Machine-learning estimates for possibly hypothetical materials (not first-principles results)

1. Ba2BiCoO5 (Pbcm): ML-r2SCAN+U+rVV10 electron effective mass m* 17 mₑ
2. HfTi2W4O14 (P2/m): ML-r2SCAN meta-GGA G 109 GPa
3. orthorhombic AlReSi (Fdd2): ML-r2SCAN meta-GGA electronic dielectric constant 20
4. Sc12Al11SbAs24 (Pm), (13-1) surface: ML-r2SCAN meta-GGA specific surface energy 0.8 J/m^2
5. Rh(001)/LiGaO2(010) interface: ML-r2SCAN+rVV10 with HSE06 band edges Schottky barrier to the conduction band 1.9 eV
6. monoclinic Cd2MgTe3 (Cc): ML-HSE06 with spin-orbit coupling estimated Eg 1.9 eV
7. tetragonal Zn4AsTeSeI (I-4): ML-r2SCAN meta-GGA electronic contribution to the dielectric constant from r2SCAN 7.3
8. tetragonal ordered CuGa0.5Al0.5S2 (I-4), Ga-site vacancy (V(Ga)), under the most favorable growth conditions for the defect: ML-r2SCAN with HSE06 band edges (remark: further charges may be stable) formation energy with the Fermi level at midgap 1.2 eV
9. a-Al2O3-TiO2-K2O (molar ratio 32.6:45:22.5): ML-r2SCAN+rVV10 (remark: a learned potential made the glass) E_form -3.0 eV/atom
10. (001) monoclinic PtAg2S3 surface (Cc): ML-r2SCAN+rVV10 specific surface energy 0.6 J/m^2
11. monoclinic TlTbRbF5 (P21): ML-r2SCAN meta-GGA electronic contribution to the dielectric constant from r2SCAN 2.4
12. BiAl0.25Sc0.75O3/NaNbO3 on YAl0.25Lu0.75O3(001): an ML model of a dielectric-dependent hybrid + spin-orbit coupling (remark: this method failed a lab check) conduction-band edge of NaNbO3 above that of BiAl0.25Sc0.75O3 -0.8 eV